Within an ML model of the study of a defect (r²SCAN+rVV10, against HSE06's band edges), interstitial Cs in YSbSi2N8Te6 (P3) (remark: further charges may be stable) is found to have an energy of formation of the defect with the Fermi energy at the gap centre, in the growth limit that favours it of 2.97 eV.
A Ra-site vacancy (V$_\text{Ra}$) in RaAl$_{4}$O$_{7}$ (Pmn2$_{1}$) (growth conditions giving the lowest defect formation energy) was studied in ML-r²SCAN with HSE06 band edges (remark: further charges may be stable), where its formation energy (E$_{F}$ = E$_{g}$/2) equals 2.06 eV.
Within ML-r²SCAN with HSE06 band edges, Be on B's site in Na3BP2 (P21/c) (in the growth that favours it most) (remark: further charges may be stable) is found to have a formation energy (E$_{F}$ = E$_{g}$/2) of 0.65 eV.
A Ru atom occupying a Si lattice site (Ru$_\text{Si}$) in NiSi$_{64}$ (R-3m) was studied in an ML model of the study of a defect (r²SCAN, against HSE06's band edges) (remark: further charges may be stable), where its energy of formation of the defect with the Fermi energy at the gap centre, in the growth limit that favours it equals 2.52 eV.
Within ML-r²SCAN with HSE06 band edges, a Mg atom occupying a Lu lattice site (Mg$_\text{Lu}$) in Lu$_{2}$MoO$_{6}$ (P2/c) (growth conditions giving the lowest defect formation energy) (remark: further charges may be stable) is found to have a formation energy (E$_{F}$ = E$_{g}$/2) of 1.17 eV.
A K atom occupying a Cd lattice site (K$_\text{Cd}$) in ordered Mg$_{0.25}$Cd$_{0.5}$Zn$_{0.25}$Se (I-4) was studied in an ML model of the study of a defect (r²SCAN+rVV10, against HSE06's band edges, with one trapped carrier's self-interaction removed) (remark: further charges may be stable), where its energy of formation of the defect with the Fermi energy at the gap centre, in the growth limit that favours it equals 1.58 eV.
An interstitial H atom (H$_\text{i}$) in NbTeSeI$_{2}$ (P1) was studied in an ML model of the study of a defect (r²SCAN+rVV10, against HSE06's band edges) (remark: further charges may be stable), where its energy of formation of the defect with the Fermi energy at the gap centre, in the growth limit that favours it equals 1.58 eV.
Within an ML model of the study of a defect (r²SCAN, against HSE06's band edges), an interstitial H atom (H$_\text{i}$) in ordered SbTe$_{1.5}$S$_{1.5}$As (P4/mbm) (remark: further charges may be stable) is found to have an energy of formation of the defect with the Fermi energy at the gap centre, in the growth limit that favours it of 0.99 eV.